Calculated results with some random noise added

approximate HSE06 gives the W_Hf-Y_Hf pair in HfZrO4 (Pc) (an ordered alloy) (remark: some electrons of W_Hf–Y_Hf(-5) may be the host's own; W_Hf–Y_Hf(-5) may not be converged; some electrons of W_Hf(-4) may be the host's own) a defect-pair binding energy for W_Hf(-4) + Y_Hf(-1) → W_Hf–Y_Hf(-5) of -0.05 eV.
approximate HSE06 gives a nearest-neighbor pair of W substituting for Hf and a La_Hf substitution in monoclinic HfO2 (P21/c) a complex binding energy for total charge -1 of 0.21 eV.
approximate HSE06 gives the F_N-Sc_Ga pair in wurtzite GaN an equilibrium binding energy at the conduction band's bottom of 0.76 eV.
approximate r2SCAN gives Mg migration by the interstitial mechanism in HfSiO4 (I41/amd) (zircon-type, charge +2) a migration enthalpy (along [0 0 1]) of 0.08 eV.
approximate HSE06 gives a Nb_Mo substitution next to a Mo vacancy in bulk 2H-MoS2 (remark: Nb_Mo–v_Mo(-3) may not be converged) a binding energy (positive if they attract) (Nb_Mo(-1) + v_Mo(-2) → Nb_Mo–v_Mo(-3)) of -0.26 eV.
approximate HSE06 gives the 1NN complex of S substituting for O with a single F interstitial in α-quartz SiO2 (remark: F_i can rearrange into a lower defect) a binding energy (positive if they attract) (S_O(+1) + F_i(0) → S_O–F_i(+1)) of 3.45 eV.
approximate r2SCAN gives the Pt_Zr-V_Zr pair in ZrN (Fm-3m) (rock-salt) a long-range migration barrier (in all three dimensions) of 3.35 eV.
approximate HSE06 gives the N_O-Si_Sc pair in cubic Sc2O3 a binding energy (positive if they attract) (N_O(+3) + Si_Sc(+1) → N_O–Si_Sc(+4)) of 1.22 eV.
approximate HSE06 predicts that a complex of the C vacancy and a missing C atom in 4H-SiC has a binding energy (Fermi level at the conduction band's bottom) of 1.57 eV.
approximate HSE06 gives Ge on La's site next to interstitial H in hexagonal La2O3 (remark: the host may rearrange around Ge_La–H_i(-2)) a fixed-charge binding energy for Ge_La(-1) + H_i(-1) → Ge_La–H_i(-2) of -0.03 eV.
approximate r2SCAN predicts that the +1 state of Cu_int in Ga2O3 (C2/m) (β-phase) has a migration energy (along [0 1 0]) of 0 eV.
approximate HSE06 predicts that In migration by the interstitial mechanism in YOF (R-3m) (rhombohedral, charge +3) (remark: r2SCAN's barrier changed by +0.36 eV from the smaller supercell to the larger, so it may not be converged in the cell's size; In r2SCAN the search met a form with two or more host atoms on other elements' sites, 3.2 eV under the path's top; The lowest form's or the saddle's largest moves, in the smaller cell and then in HSE06, add up to over 0.8 Å, so HSE06's value is less sure) has an activation energy for migration (within the (0 0 1) plane) of 3.69 eV.
approximate HSE06 gives the Sc_Zr-Ti_Zr pair in monoclinic ZrO2 (P21/c) a fixed-charge binding energy (q = -1) of 0.08 eV.
approximate HSE06 predicts that a complex of a vacant Zn site and one H atom in an interstitial position at nearest-neighbour separation in zinc-blende ZnSe (F-43m) has a stabilization energy of the pair in v_Zn(-2) + H_i(+1) → v_Zn–H_i(-1) of 2.01 eV.
approximate HSE06 gives a nearest-neighbor pair of sulfur substituting for carbon and a P_C substitution in C (Fd-3m) (remark: P_C–S_C(+3) may not be converged) a +3/+2 charge-state transition energy above the VBM of 0.93 eV.
approximate HSE06 gives the first-neighbour pair formed by the Sb-on-Sn substitution and Al substituting for Sn in rutile SnO2 (P42/mnm) a neutral binding energy of 2.31 eV.